Estimated by a model fitted to DFT

With surrogate HSE06, we obtain for the Al_Hf-Re_Hf pair in monoclinic HfO2 in P21/c a binding energy (positive if they attract) (Al_Hf(-1) + Re_Hf(+1) → Al_Hf–Re_Hf(0)) of 0.35 eV.

With ML-predicted HSE06, we obtain for a complex of substitutional B on the Al sublattice and Be replacing an Al atom in theta-Al2O3 an energy gain upon B_Al(0) + Be_Al(0) → B_Al–Be_Al(0) of 0.37 eV.

With ML-HSE06, we obtain for the first-neighbour pair formed by the B_Zn substitutional defect and substitutional P on the In site in InGaZnO4 in P2/m (an ordered alloy) (remark: shallow levels aren't counted) a +3/+1 thermodynamic level below the CBM of 0.42 eV.

Calculations on Si on the C site paired with a C vacancy, q = +1 in C (diamond-cubic) with ML-r2SCAN yield a diffusion barrier of 8.05 eV.

With ML-predicted HSE06, we obtain for the B_C-Zn_Si pair in 4H-SiC in P63mc (remark: shallow levels aren't counted) a ε(-1/-2) above the valence band maximum of 1.79 eV.

Calculations on a complex of Sr substituting for Hf and the Zn-on-Hf substitution at nearest-neighbour separation in HfZrO4 in Pc (an ordered alloy) with ML-estimated HSE06 yield a charge-conserving binding energy for Sr_Hf(+1) + Zn_Hf(0) → Sr_Hf–Zn_Hf(+1) of 1.29 eV.

Calculations on substitutional S on the N site adjacent to one La atom in place of a host Si atom in beta-Si3N4 with ML-HSE06 yield a fixed-charge binding energy (q = -2) of 0.13 eV.

With estimated r2SCAN, we obtain for interstitial Br diffusion in YOF in R-3m (rhombohedral, charge -1) a migration barrier of 1.26 eV.

With ML-predicted r2SCAN, we obtain for the I interstitial in charge state -1 in silicon a migration barrier of 1.23 eV.

Calculations on a nearest-neighbor pair of Zn in place of one Si atom and Cd on the Si site in α-quartz SiO2 with surrogate HSE06 yield a binding energy of the complex formed via Cd_Si(-2) + Zn_Si(-2) → Cd_Si–Zn_Si(-4) of -2.51 eV.

With estimated HSE06, we obtain for interstitial Mn paired with interstitial Be at nearest-neighbour distance in molybdenite (MoS2) in P63/mmc a E_B (neutral) of 0.76 eV.

Calculations on a Be atom at an interstitial site next to an extra, interstitial H atom in Si2N2O in Cmc21 with surrogate HSE06 yield a complex binding energy for total charge +3 of -1.23 eV.

Calculations on the 1NN complex of Cl on the N sublattice with the Al vacancy in wurtzite AlN with estimated HSE06 yield a fixed-charge binding energy (q = -1) of 4.62 eV.

Calculations on the Cl interstitial in the +3 charge state in Y3Al5O12 (garnet) with surrogate r2SCAN yield an energy barrier for diffusion (excluding formation) of 1.63 eV.

With ML-HSE06, we obtain for the Zr-on-Ga substitution and a single Mn interstitial side by side in beta-Ga2O3 (remark: shallow levels aren't counted) a thermodynamic +2/+1 level above the valence band of 3.14 eV.

With ML-estimated HSE06, we obtain for As_i in the -1 charge state in bulk 2H-WSe2 a migration energy of 1 eV.

With ML-r2SCAN, we obtain for Sc migration by the interstitial mechanism in ZrO2 in P42/nmc (tetragonal, charge +1) a migration enthalpy of 1.79 eV.

With estimated HSE06, we obtain for chlorine substituting for arsenic next to antimony on the boron site in cubic BAs in F-43m (remark: shallow levels aren't counted) a +1/0 thermodynamic level (from VBM) of 1.27 eV.

Calculations on Si migration by the interstitial mechanism in CdTe in F-43m (zinc-blende, charge +2) with ML-estimated r2SCAN yield a migration enthalpy of 0.67 eV.

With ML-predicted HSE06, we obtain for the In monovacancy in the first coordination shell of a single In vacancy in cubic In2O3 a binding energy (positive if they attract) (Fermi level at the host's own trapped hole's level) of 0.28 eV.

With ML-predicted r2SCAN, we obtain for the +3 state of the interstitial Bi atom in HfSiO4 (zircon-type) a migration energy of 1.35 eV.

Calculations on Cl on P's site next to In on Ga's site in cubic GaP with surrogate HSE06 yield a stabilization energy of the pair in Cl_P(+1) + In_Ga(0) → Cl_P–In_Ga(+1) of 0.27 eV.

With surrogate r2SCAN, we obtain for the interstitial Fe atom carrying total charge +2 in zinc-blende ZnTe a migration barrier of 0.55 eV.

Calculations on the interstitial Hf atom in charge state +2 in litharge-type SnO with ML-r2SCAN yield a long-range migration barrier of 1.4 eV.